Properties predicted by machine learning (not simulated directly).

I4/mmm XeF2 (101) on top of Pnma MoO3 (100)
functional: ML-r²SCAN+rVV10
remark: this method failed a lab check
W_sep: 0.12 J/m2